Machine-learning estimates, not calculations

1. polar orthorhombic HfO2, W occupying one Hf site and the O interstitial on neighbouring sites: surrogate HSE06 neutral binding energy 2.86 eV
2. bulk 2H-MoS2, Sr_Mo-F_i pair: ML-HSE06 pair binding energy (Sr_Mo(0) + F_i(-1) → Sr_Mo–F_i(-1)) 1.08 eV
3. 3C-SiC, Co at an interstitial site directly beside an empty Si lattice site: ML-predicted HSE06 pair binding energy for a Fermi level at the valence band's top 2.09 eV
4. wurtzite GaN [P63mc], Al-on-Ga substitution and one Ag atom in place of a host Ga atom on neighbouring sites: ML-predicted HSE06 E_B (neutral) 0.07 eV
5. orthorhombic Si2N2O, Se_N-Te_N pair: ML-predicted HSE06 neutral complex dissociation energy 1.87 eV
6. zinc-blende InP [F-43m], Mn on the In site next to a Sn_In substitution: ML-estimated HSE06 binding energy (positive if they attract) (Fermi level at the valence band's top) -0.17 eV
7. β-Si3N4, O interstitial with a vacancy left by a missing N atom as its nearest neighbour: surrogate HSE06 binding energy (attraction positive) for v_N(+1) + O_i(-2) → v_N–O_i(-1) 4.12 eV
8. zinc-blende GaAs [F-43m], C on As's site next to interstitial Cl: ML-HSE06 complex binding energy for total charge 0 0.9 eV